Crystal, Method, Remark, Valence band offset ΔEv (positive if lower in β-AlGaO3) [eV]
"interface of β-(Al0.375Ga0.625)2O3 with β-AlGaO3, strained to β-Sc2Se3 (001)", an ML model of a dielectric-dependent hybrid+SOC, this method failed a lab check, 0.05